Values estimated by a neural network for possibly hypothetical materials.

[ML-r2SCAN+rVV10 with HSE06 band edges] trigonal La₂O₂Se(011̄1) deposited on cubic BaSnO₃(100), lattice match 2: valence band offset ΔEv (positive if lower in BaSnO₃) = 1.77 eV
[ML-r2SCAN+rVV10 with HSE06 band edges] tetragonal CuAlS₂(110) deposited on cubic CaSe(100), lattice match 2: valence band offset ΔEv (positive if lower in CaSe) = 0.03 eV
[ML-r2SCAN+rVV10 with HSE06 band edges] rhombohedral InSe(0001) deposited on orthorhombic BaZnOS(001): valence band offset ΔEv (positive if lower in BaZnOS) = -0.69 eV
[ML-r2SCAN+rVV10 with HSE06 band edges] cubic SrSe(100) deposited on cubic InP(110): valence band offset ΔEv (positive if lower in InP) = -0.45 eV
[ML-r2SCAN+rVV10 with HSE06 band edges] Pm-3m SrTiO3(100) on P-4m2 Si3Ge(112) [diamond structure (110)]: valence band offset ΔEv (positive if lower in Si₃Ge) = -2.75 eV
[ML-r2SCAN+rVV10 with HSE06 band edges] cubic CaF₂(110) deposited on triclinic In₄Sn₃O₁₂(100): valence band offset ΔEv (positive if lower in In₄Sn₃O₁₂) = -2.03 eV
[ML-r2SCAN+rVV10 with HSE06 band edges] L-Mg₂NF(001) deposited on tetragonal AgInSe₂(110): valence band offset ΔEv (positive if lower in AgInSe₂) = -0.63 eV
[ML-r2SCAN+rVV10 with HSE06 band edges] orthorhombic Sc₂Te₃(001) deposited on cubic BaSnO₃(110): valence band offset ΔEv (positive if lower in BaSnO₃) = 3.18 eV
[ML-r2SCAN+rVV10 with HSE06 band edges] trigonal CaCd₂As₂(0001) deposited on rhombohedral Ca₂AsI(0001): valence band offset ΔEv (positive if lower in Ca₂AsI) = 1.12 eV
[ML-r2SCAN+rVV10 with HSE06 band edges] Fm-3m NaBr(100) on C2/c Y2GeO5(110): valence band offset ΔEv (positive if lower in Y₂GeO₅) = 0.50 eV
[ML-r2SCAN+rVV10 with HSE06 band edges] α-Mg₃Sb₂(011̄1) deposited on monoclinic Nb₂O₅(100): valence band offset ΔEv (positive if lower in Nb₂O₅) = 4.16 eV
[ML-r2SCAN+rVV10 with HSE06 band edges] cubic Rb₂Se(110) deposited on perovskite YScO₃(001): valence band offset ΔEv (positive if lower in YScO₃) = 0.93 eV
[ML-r2SCAN+rVV10 with HSE06 band edges] double perovskite Ca₃WO₆(001) deposited on tetragonal InGaAs₂(100) [zincblende (110)], lattice match 2: valence band offset ΔEv (positive if lower in InGaAs₂) = -3.21 eV
[ML-r2SCAN+rVV10 with HSE06 band edges] enargite Cu₃AsS₄(010) deposited on cubic GaN(110): valence band offset ΔEv (positive if lower in GaN) = 1.30 eV
[ML-r2SCAN+rVV10 with HSE06 band edges] P63mc CuI(10-10) on I-42d CuGaS2(101): valence band offset ΔEv (positive if lower in CuGaS₂) = 0.38 eV
[ML-r2SCAN+rVV10 with HSE06 band edges] orthorhombic NaAlF₄(010) deposited on trigonal SnSe₂(0001): valence band offset ΔEv (positive if lower in SnSe₂) = -3.27 eV